Approximate values from a learned model for possibly hypothetical materials (not calculations)

| Compound | Symmetry | System | Theory | Ionization potential (IP) [eV] |
|---|---|---|---|---|
| Y2O7Te2 | P4_2/ncm, No. 138 | (210) slab, from the bulk band edges | ML-HSE | 6.36 |
| Tl2SiSe3 | C2/c, No. 15 | (110) slab, from the bulk band edges | ML-HSE | 4.97 |
| CdBeS2 | Pna21 | (100) surface, from the bulk band edges | ML-r²SCAN | 6.40 |
| Li5AlSi2O8 | P21/c | (100) surface, from the bulk band edges | ML-HSE | 7.34 |